Surrogate-model predictions

ML-estimated HSE06 run on 4H-SiC [P63mc], nearest-neighbour configuration of an interstitial Be atom and interstitial O finished: binding energy (attraction positive) for Be_i(0) + O_i(0) → Be_i–O_i(0) = 2.09 eV
ML-HSE06 run on monoclinic ZrO2, complex of Ba substituting for Zr and Si at a site normally held by O at nearest-neighbour separation finished: binding energy (positive if they attract) (between neutral defects) = 4.71 eV
estimated HSE06 run on 2H-WSe2, Hf replacing a W atom next to a N_i interstitial finished: equilibrium binding energy at the valence band's top = 1.51 eV
ML-HSE06 run on wurtzite ZnO [P63mc], S_O-N_i complex finished: binding energy (positive if they attract) (between neutral defects) = -0.07 eV
surrogate HSE06 run on β-Si3N4, interstitial Si atom immediately neighbouring the O-on-N substitution finished: binding energy (positive if they attract) (O_N(+1) + Si_i(0) → O_N–Si_i(+1)) = 1.79 eV
ML-predicted HSE06 run on cubic Y2O3 [Ia-3], N_O-S_O pair finished: binding energy with pair and constituents neutral = 0.35 eV
surrogate HSE06 run on low quartz (SiO2), complex of the F_O substitutional defect and Li at an interstitial site at nearest-neighbour separation finished: binding energy (positive if they attract) (Fermi level at mid-gap) = -0.82 eV
ML-HSE06 run on zinc-blende ZnSe, 1NN complex of Re on the Zn sublattice with the Se vacancy (remark: shallow levels aren't counted) finished: thermodynamic charge transition level (+2/+1) from the valence band = 0.86 eV
ML-predicted HSE06 run on GeO2 [P42/mnm], Mo migration by the interstitial mechanism, rutile, charge +1 finished: activation energy for migration = 1.17 eV
ML-HSE06 run on diamond cubic Si [Fd-3m], Co at a Si site next to interstitial H finished: neutral complex dissociation energy = 1.6 eV
surrogate HSE06 run on monoclinic HfO2, Cd_Hf-Nb_Hf complex finished: fixed-charge binding energy (q = -2) = 0.17 eV
estimated HSE06 run on wurtzite GaN, Be on Ga's site next to Hf on Ga's site finished: binding energy with pair and constituents neutral = 3.38 eV
ML-HSE06 run on HfZrO4 [Pc], N_O-Cr_i complex, an ordered alloy finished: binding energy associated with N_O(+2) + Cr_i(+3) → N_O–Cr_i(+5) = 0.08 eV
estimated HSE06 run on wurtzite AlN, Mn on Al's site next to Nb on Al's site finished: binding energy of the -1 complex = 0.4 eV
estimated HSE06 run on theta-Al2O3 [C2/m], selenium in place of one oxygen atom beside substitutional iodine on the oxygen sublattice (remark: shallow levels aren't counted) finished: E(+1/-1) − E_VBM = 6.06 eV
ML-r2SCAN run on SnO2 [P42/mnm], Cr on interstitial sites carrying total charge +4, rutile finished: migration barrier = 1.24 eV
ML-predicted HSE06 run on beta-Ga2O3, indium atom occupying a gallium site next to zinc in place of one gallium atom (remark: shallow levels aren't counted) finished: +1/0 level relative to the VBM = 0.65 eV
ML-HSE06 run on germanium, As_Ge-C_i pair finished: Fermi-level-dependent binding energy at mid-gap = 0.34 eV
estimated HSE06 run on hafnon, HfSiO4, complex of a Ge_Hf substitution and a vacant Si site finished: energy released by the reaction Ge_Hf(0) + v_Si(-4) → Ge_Hf–v_Si(-4) = 0.73 eV
ML-predicted HSE06 run on 2H-MoS2, K on the Mo sublattice immediately neighbouring Se on the S sublattice (remark: shallow levels aren't counted) finished: transition level above valence band (-1/-2) = 0.86 eV
estimated r2SCAN run on ZnS [F-43m], Mo migration by the interstitial mechanism, zinc-blende, charge +4 finished: migration barrier = 1.44 eV
ML-estimated HSE06 run on zinc-blende InP [F-43m], single As atom replacing In adjacent to the Na interstitial (remark: shallow levels aren't counted) finished: position of the +3/+2 level above the VBM = 0.2 eV
surrogate HSE06 run on h-BN [P63/mmc], complex of a single Sc atom replacing B and C on the N sublattice at nearest-neighbour separation (remark: shallow levels aren't counted) finished: E_C − ε(0/-1) = 2.96 eV
estimated HSE06 run on La2O3 [P-3m1], Pd migration by the interstitial mechanism, hexagonal, charge +1 finished: diffusion barrier = 0.79 eV